Estimates, from a fitted model

# ML-estimated hardness [GPa]; ML-estimated average volume per atom [Å³]
Sc3Au is 3.46, 21.7
SrGaS2 is 2.71, 24.2
Immm Nb3Cu4 is 4.76, 14.52
Y2Co is 2.57, 24.3
Yb3Ni is 1.02, 29.1
Co1.7Cr0.3FeGe is 5.9, 11.86
EuIrLiS3 is 2.97, 19.27
K3Mg2O11Sb5 is 3.09, 17.49
Ga4Ge0.04Sn0.96S7 is 3.14, 23.0
Nd4O16Sn4Tc is 10.0, 13.30
Fe3Si2Pt6Au2 is 4.68, 14.58
Nb0.8Ta0.2B1.92 is 24.7, 8.99
LuTi2Sn4 is 3.77, 21.5
Sc4Fe7 is 6.4, 14.76
Os3B (#62) is 15.6, 11.94
Ge31Se17 is 1.97, 23.1